{"compound": "GaLa₂MgSe₅", "space_group": "Pnma", "method": "ML-r²SCAN+rVV10", "longitudinal sound speed [km/s]": 4.29}
{"compound": "CdBe3S4", "space_group": "R3m", "system": "at 300 K", "method": "ML-r²SCAN+rVV10", "lattice thermal conductivity in 100 nm grains [W/(m K)]": 10.2}
{"compound": "RbCaF3", "space_group": "Pm-3m", "system": "at 300 K", "method": "ML-DFT-r2SCAN", "lattice thermal conductivity [W/(m K)]": 2.06}
{"compound": "H₃Hf₃Ni₂Pu₃Rh", "space_group": "Amm2", "method": "ML-DFT-r2SCAN", "net moment [μB per atom]": 0.001}
{"compound": "BiCu₂₅O₂₈Tl₈", "space_group": "C2/m", "method": "ML-r²SCAN+U", "predicted gap slope with log volume [eV]": -0.17}
{"compound": "BiF₆Tl", "space_group": "R3̄", "method": "ML-DFT-r2SCAN", "electron Frohlich coupling": 4.8}
{"compound": "AsHgP", "space_group": "Pna2₁", "system": "calculated at 300 K", "method": "ML-DFT-r2SCAN", "frequency below which heat is carried (90%) [cm-1]": 109}
{"compound": "MgPt₄Rh₆", "space_group": "P6̄m2", "method": "ML-DFT-r2SCAN", "elastic constant (C11) [GPa]": 377}
{"compound": "86.4TiO₂–13.6Al₂O₃ glass (mol%)", "method": "ML-r²SCAN with HSE06's shift", "remark": "a learned potential made the glass; this method failed a lab check", "refractive index at 633 nm": 2.268}
{"compound": "Y3Ni8Sn3", "space_group": "Pmmn", "method": "ML-DFT-r2SCAN", "resistivity times mean free path along best axis [×10⁻¹⁶ Ω m²]": 15.2}
{"compound": "O₆PbSrTe", "space_group": "P312", "method": "ML-r²SCAN shifted to the HSE06 gap", "predicted onset above band gap [eV]": 0.535}
{"compound": "Ba₃C₂P₂Se₃", "space_group": "I4̄2d", "method": "ML-r²SCAN+rVV10 shifted to the HSE06 gap", "birefringence at 589 nm": 0.186}